At the ML-r2SCAN meta-GGA level, BO6Y3 [C2, #5] shows a vib. free energy (100 K) of 76 meV/atom.

According to ML-r2SCAN+rVV10, MnBrCl [Pnma] has a vib. free energy (100 K) of 21 meV/atom.

At the ML-r2SCAN+rVV10 level, ordered Ba0.75Sr0.25Ca3Sb2O [I-42m, #121] shows a vib. free energy (100 K) of 24 meV/atom.

According to ML-r2SCAN+rVV10, Tl3SbS3 [R3m] has a vib. free energy (100 K) of 9 meV/atom.

At the ML-r2SCAN meta-GGA level, LiO8Sb3 [C2/c, #15] shows a vib. free energy (100 K) of 74 meV/atom.

According to ML-r2SCAN+rVV10, AgHoTe2 [P-42_1m, #113] has a vib. free energy (100 K) of 7 meV/atom.

According to ML-r2SCAN+U, Sc2B4O9 [Cc] has a vib. free energy (100 K) of 113 meV/atom.

At the ML-r2SCAN+rVV10 level, BiSc2Te [P6_3/mmc, #194] shows a vib. free energy (100 K) of 20 meV/atom.

At the ML-r2SCAN meta-GGA level, Sr2NiScPO3 [P4/nmm] shows a vib. free energy (100 K) of 46 meV/atom.

At the ML-r2SCAN meta-GGA level, GaTaO4 (gallium orthotantalate) [Pnc2, #30] shows a vib. free energy (100 K) of 70 meV/atom.

At the ML-r2SCAN+U level, Cd2MgO6Se [P2_1/c, #14] shows a vib. free energy (100 K) of 65 meV/atom.

According to ML-r2SCAN+rVV10, BaSr3Sb2O [I4mm] has a vib. free energy (100 K) of 17 meV/atom.

According to ML-r2SCAN meta-GGA, B2Bi2CuO7 [Cmcm, #63] has a vib. free energy (100 K) of 82 meV/atom.

At the ML-r2SCAN meta-GGA level, BeN4 [P4_12_12, #92] shows a vib. free energy (100 K) of 121 meV/atom.

According to ML-r2SCAN+rVV10, K2O (potassium monoxide) [R-3m, #166] has a vib. free energy (100 K) of 27 meV/atom.

At the ML-r2SCAN meta-GGA level, Ag2HfSiO5 [P4/nmm] shows a vib. free energy (100 K) of 61 meV/atom.

At the ML-r2SCAN meta-GGA level, Ga4Sc4Ti [I4/m, #87] shows a vib. free energy (100 K) of 28 meV/atom.

According to ML-r2SCAN meta-GGA, B2NbO6Rb [Pmn2_1, #31] has a vib. free energy (100 K) of 91 meV/atom.

According to ML-r2SCAN+rVV10, La3InP4S16 [P3m1] has a vib. free energy (100 K) of 42 meV/atom.

At the ML-r2SCAN meta-GGA level, Fr2Li14O14Sn3 [Immm, #71] shows a vib. free energy (100 K) of 69 meV/atom.

According to ML-r2SCAN+U, Co2FeSiO6 [R3] has a vib. free energy (100 K) of 80 meV/atom.

According to ML-r2SCAN meta-GGA, Cs4P2S10U [P4_2/nmc, #137] has a vib. free energy (100 K) of 29 meV/atom.

At the ML-r2SCAN meta-GGA level, RhCa(CO3)F [P-6m2] shows a vib. free energy (100 K) of 83 meV/atom.

According to ML-r2SCAN+rVV10, Cd3H6NaO7P [P-1, #2] has a vib. free energy (100 K) of 140 meV/atom.

At the ML-r2SCAN+rVV10 level, CaSc2Se4 [I-42d, #122] shows a vib. free energy (100 K) of 25 meV/atom.

At the ML-r2SCAN+rVV10 level, Bi2Mg2S2Se3 [P-3m1, #164] shows a vib. free energy (100 K) of 22 meV/atom.

At the ML-r2SCAN+rVV10 level, Br14MnNa7TlV [P-3m1, #164] shows a vib. free energy (100 K) of 12 meV/atom.

At the ML-r2SCAN meta-GGA level, Cs3K3Fe2B4O12 [Cc] shows a vib. free energy (100 K) of 74 meV/atom.

According to ML-r2SCAN meta-GGA, DyY3S6 [C2] has a vib. free energy (100 K) of 33 meV/atom.

At the ML-r2SCAN meta-GGA level, Ba3BiCl3O3 [Pnma, #62] shows a vib. free energy (100 K) of 28 meV/atom.

At the ML-r2SCAN meta-GGA level, Al2GeO5 [Cmcm] shows a vib. free energy (100 K) of 86 meV/atom.

At the ML-r2SCAN meta-GGA level, Rh3VZn2 [P4/mmm, #123] shows a vib. free energy (100 K) of 29 meV/atom.